Machine-learning estimates for real and hypothetical materials (not calculations).

When rhombohedral As4 Ga4 Mg1 S1 (R3m, no. 160) is calculated with ML-DFT-r2SCAN, the hole eff. mass (c direction) is 3.5 mₑ.
We ran ML-DFT-r2SCAN on Ba2PdF6 (Cmce) and found that its hole eff. mass (c direction) is 20.0 mₑ.
We ran ML-DFT-r2SCAN on orthorhombic rubidium permanganate (RbMnO$_{4}$) (Pnma, no. 62) and found that its hole eff. mass (c direction) is 15.1 mₑ.
When rhombohedral O12 Pt1 Tc3 Ti2 (R-3m, no. 166) is calculated with ML-DFT-r2SCAN, the hole eff. mass (c direction) is 4.2 mₑ.